Approximate values: calculated results with some random noise added.

Note on a tin–sulfur defect pair (Sn_{In}–S_{P}) in InP: metastable (+2/+1) thermodynamic transition level below the conduction band edge with approximate hybrid DFT (HSE06) is about 0.2 eV.
For the ZnS0.0625Se0.875Te0.0625–GaAs heterointerface on a (110) GaAs substrate, the valence band offset ΔEv (positive if lower in the second layer) at the approximate HSE06+SOC level of theory is -0.66 eV.
What does approximate hybrid DFT (HSE06) give for the (0/−1) thermodynamic transition level below the conduction band edge of Be on C's site next to Si on C's site in C (Fd-3m)? about 1.5 eV.
Property: n-SBH change; system: Al for Si in plane 1 (site 5, with 2 Ti and 3 Si as neighbours) at a contact of amorphous Ti0.50Si0.50 on Si, wide sample 9; approximate r2SCAN (VASP, unrelaxed) value: -0.03 eV.
The highest transition state energy for dopant hopping for Ag migration by the vacancy mechanism in Pt (Fm-3m, fcc, on Pt's site, paired with a vacancy of Pt), according to approximate DFT (r2SCAN), is about 1.04 eV.
As for substitutional Ga on Si site 1 (2 Ge and 2 Si neighbours) in plane 2 of the a-Ti0.50(Si,Ge)0.50/Si0.5Ge0.5 contact (wide sample 7), the n-SBH change with approximate r2SCAN (Ansatz, on VASP's structure) comes out at 0.10 eV.
In the case of the B-for-Al or B-for-Ga substitution at the heterointerface of Al0.25Ga0.75N on (0001)-oriented GaN (areal density 2.85 × 10¹⁴ cm⁻²), the dopant energy in bulk Al0.25Ga0.75N relative to bulk GaN from approximate DFT (r2SCAN) is 0.0 eV.
If you need the ΔG_seg (bulk → GB) for the C impurity in Ag at T = 750 K, approximate DFT (r2SCAN) gives about 0.11 eV.
For a system consisting of the ZnMgS (Zn content 37.5%)–Ge heterointerface on a (110) Ge substrate (remark: this method failed a lab check: barrier for electrons), the approximate HSE06+SOC conduction band offset ΔEc (positive if lower in the first layer) is -0.53 eV.
Note that the approximate r2SCAN+rVV10 with HSE06 band edges valence band offset ΔEv (positive if lower in the substrate) for F-43m ZnS(110) covered by R-3m LiCoO2(10-14) is -0.17 eV.
